Estimated by a model fitted to DFT

Cu₃AsS₄(010) with a NiAl(110) overlayer by ML-estimated r²SCAN+rVV10 (remark: this method failed a lab check: work of separation) => work of separation 1.8 J/m2
Pnma MoO3(100) on I4/mmm KrF2(101) by ML-estimated r²SCAN+rVV10 => work of separation 0.1 J/m2
MgBr₂(0001) with a GaAsO₄(0001) overlayer by ML-estimated r²SCAN+rVV10 => work of separation 0.3 J/m2
Pnma Ca2Si(001) on Amm2 BaTiO3(100) by ML-estimated r²SCAN+rVV10 => work of separation 2.1 J/m2
Ir₄Si₅(001) with a Ru₂Si(100) overlayer by ML-estimated r²SCAN+rVV10 => work of separation 4.9 J/m2
Fe(100) with a HfC(100) overlayer by ML-estimated r²SCAN+rVV10 => work of separation 2.7 J/m2
Sc₂C(101̄0) with a NbAu₂(101̄0) overlayer by ML-estimated r²SCAN+rVV10 => work of separation 3.3 J/m2
ZrTe(101̄1) with a HfB₁₂(111) overlayer by ML-estimated r²SCAN+rVV10 => work of separation 3.8 J/m2
GaAs(100) with a VNi₃(001) overlayer by ML-estimated r²SCAN+rVV10 (remark: this method failed a lab check: work of separation) => work of separation 3.3 J/m2
TeO₂(101) (paratellurite structure)/TiAl(101) interface by ML-estimated r²SCAN+rVV10 (remark: this method failed a lab check: a work of adhesion's change between two substrates) => work of separation 3.3 J/m2
HfSe₃(001) with a CrB₄(101) overlayer by ML-estimated r²SCAN+rVV10 (remark: this method failed a lab check: work of separation) => work of separation 0.7 J/m2
P63mc MoN(10-10) on Fm-3m Pt(100) by ML-estimated r²SCAN+rVV10 => work of separation 4.2 J/m2
SnSe(100) [Pnma] with a BaCu₂S₂(001) overlayer by ML-estimated r²SCAN+rVV10 => work of separation 0.7 J/m2
Pm-3m TiIr3(110) on Pnma GeSe(001) by ML-estimated r²SCAN+rVV10 (remark: this method failed a lab check: work of separation) => work of separation 2.8 J/m2
AlSb(110) with a FeRh(110) overlayer by ML-estimated r²SCAN+rVV10 (remark: this method failed a lab check: work of separation) => work of separation 2.1 J/m2
KAuO₂(011) with a Mo₅Si₃(101) overlayer by ML-estimated r²SCAN+rVV10 (remark: this method failed a lab check: work of separation) => work of separation 2.8 J/m2